Compound, Symmetry, Case, Functional, Remark, Result
Ba2CdNpO6, P2_1/c, -, ML-hybrid DFT (HSE06), -, estimated band gap Eg 3.99 eV
AlF3(10-14) with an AuSn(0001) overlayer, -, -, ML-r2SCAN+rVV10 with HSE06 band edges, this method failed a lab check, n-type Schottky barrier height 2.36 eV
Sr2MnHfSe5, Cmc2_1, "neutral Mn vacancy (V_Mn), Mn-rich regime", ML-r2SCAN+rVV10, -, formation energy E_f 2.64 eV
Al(001) on top of MoSi-terminated Mo5Si3(110), -, -, ML-r2SCAN+rVV10, this method failed a lab check, ideal work of separation (W_sep) 3.42 J m-2
iridium diphosphide, P2_1/c, C substitutional on P (C_P), ML-hybrid DFT (HSE06), further charges may be stable, charge-state transition level (+/0) referenced to the VBM 0.17 eV
(001) HfTi4N4 surface, C2/c, -, ML-DFT (r2SCAN), -, surface energy γ 2.18 J m-2
copper(I) thiocyanate, P6_3mc, As substitutional on S (As_S), "an ML model of the study of a defect (r2SCAN, against HSE06's band edges)", further charges may be stable, mid-gap defect formation energy in the most favourable chemical-potential limit 0.95 eV
rhombohedral LaAlO3(01-12) with a Fe(100) overlayer, -, -, ML-r2SCAN+rVV10 with HSE06 band edges, this method failed a lab check, n-type Schottky barrier height 2.01 eV